Mg2NH (Fd-3m)
functional: ML-r2SCAN
K0: 88 GPa

BeZnSi2O6 (P1)
functional: ML-r2SCAN
K0: 86 GPa

ordered Al1.8Ga1.2Zn (R3m)
functional: ML-PBEsol
K0: 76 GPa

BaTl2O4 (I4/m)
functional: ML-PBEsol
K0: 76 GPa

C11H12F2O4 (C2)
functional: ML-r2SCAN+rVV10
K0: 13.6 GPa

SrCa2Mg9 (R-3m)
functional: ML-r2SCAN
K0: 31.9 GPa

Al2Sc2Y3Dy3Te7S7 (P-3m1)
functional: ML-r2SCAN+rVV10
K0: 35.5 GPa

MnZr2C (P6_3/mmc)
functional: ML-r2SCAN
K0: 115 GPa

Lu9Sb5O5 (P4/n)
functional: ML-r2SCAN+rVV10
K0: 90 GPa

NbSeF5 (P-42m)
functional: ML-r2SCAN+rVV10
K0: 22.8 GPa

SnMo7W24 (Fm-3m)
functional: ML-r2SCAN
K0: 304 GPa

ordered Ti0.5Zr0.5NbSi (I4mm)
functional: ML-r2SCAN
K0: 162 GPa

TaHfB3 (Cmcm)
functional: ML-r2SCAN+rVV10
K0: 279 GPa

Zn3Si2 (R-3m)
functional: ML-r2SCAN
K0: 82 GPa

BiAg3O3 (I-43m)
functional: ML-r2SCAN
K0: 51.4 GPa

PuLaCa2O6 (Ima2)
functional: ML-r2SCAN
K0: 115 GPa

AlNiZn (Pnma)
functional: ML-r2SCAN+rVV10
K0: 137 GPa

ZnCuNi2Cr4 (R-3m)
functional: ML-r2SCAN
K0: 138 GPa

Sn2Cu2Ca3P4 (P-3m1)
functional: ML-r2SCAN+rVV10
K0: 60 GPa

Ca2AsF (Pmn2_1)
functional: ML-r2SCAN+rVV10
K0: 50.7 GPa

InCuPt6 (P4/mmm)
functional: ML-r2SCAN
K0: 232 GPa

In4Ga4Cu4Ti (I4/mmm)
functional: ML-r2SCAN
K0: 87 GPa

USiO (Pbcn)
functional: ML-r2SCAN
K0: 111 GPa

Ho2TiO5 (Pnma)
functional: ML-r2SCAN+rVV10
K0: 167 GPa